Crystal; Space group; System; Theory; Remark; Donor ionization energy (+/0) [eV]
Sr₂GaGeAs; #11; gallium monovacancy; ML-r2SCAN+rVV10 with HSE06 band edges; further charges may be stable; 0.04
BaPbBr6; R-3; interstitial Br; ML-HSE06; further charges may be stable; 0.56
CdZnSi₂P₄; #82; vanadium-on-cadmium substitution; ML-r2SCAN with HSE06 band edges; further charges may be stable; 1.20
Ag2CdSiSe3S; Cm; Br on Se's site; ML-HSE06; further charges may be stable; 0.01
Al₃GaSn₂As₁₀; #70; antisite arsenic on the gallium sublattice; ML-HSE06; further charges may be stable; 0.74
Sr3Ga2P4; C2/c; interstitial Ga; ML-HSE06; further charges may be stable; 0.42
SrCa₃Si₂; #143; sulfur-on-silicon substitution; ML-r2SCAN with HSE06 band edges; further charges may be stable; 0.08
GaTaO₄ (gallium tantalate); #12; oxygen self-interstitial; ML-HSE06; further charges may be stable; 3.98
Na₂AlFeO₄; #164; silicon-on-aluminum substitution; ML-DD-RSH-CAM; further charges may be stable; 1.04
CaZn₂Sb₂; #164; nickel-on-zinc substitution; ML-DD-RSH-CAM; further charges may be stable; 0.67
KCa₄(GdO₃)₃; #40; barium-on-potassium substitution; ML-r2SCAN with HSE06 band edges; further charges may be stable; 0.38
CaSc2O4; Fd-3m; Sc on Ca's site; ML-r2SCAN with HSE06 band edges; further charges may be stable; 0.38